# A fitted model's guesses for known or invented materials (not first-principles results)

formula & theory & intergranular segregation free energy [eV] \\
\hline
manganese in palladium at 500 K & ML-r²SCAN & 0.0 \\
Mg in Cu at 650 K & ML-r²SCAN & -0.5 \\
bismuth in copper at 900 K & ML-r²SCAN & -1.0 \\
bismuth in nickel at 500 K & ML-r²SCAN & -1.2 \\
I in Pt at 800 K & ML-r²SCAN & -1.0 \\
P in Ti at 900 K & ML-r²SCAN & -0.7 \\
iodine in platinum at 600 K & ML-r²SCAN & -1.0 \\
Mn in Pt at 500 K & ML-r²SCAN & 0.1 \\
carbon in palladium at 750 K & ML-r²SCAN & -0.2 \\
Re in Cu at 850 K & ML-r²SCAN & -0.3 \\
mercury in silver at 850 K & ML-r²SCAN & -0.1 \\
N in Al at 400 K & ML-r²SCAN & -0.4 \\
chromium in molybdenum at 600 K & ML-r²SCAN & -0.4 \\
silicon in nickel at 400 K & ML-r²SCAN & -0.4 \\
selenium in copper at 400 K & ML-r²SCAN & -0.9 \\
beryllium in nickel at 650 K & ML-r²SCAN & -0.4 \\
lithium in molybdenum at 650 K & ML-r²SCAN & -0.6 \\
zirconium in gold at 500 K & ML-r²SCAN & -0.2 \\
zirconium in rhodium at 450 K & ML-r²SCAN & -0.6 \\
sulfur in nickel at 700 K & ML-r²SCAN & -1.2 \\
scandium in titanium at 850 K & ML-r²SCAN & -0.1 \\
bromine in aluminum at 700 K & ML-r²SCAN & -1.6 \\
titanium in nickel at 550 K & ML-r²SCAN & -0.4 \\
gold in copper at 500 K & ML-r²SCAN & -0.3 \\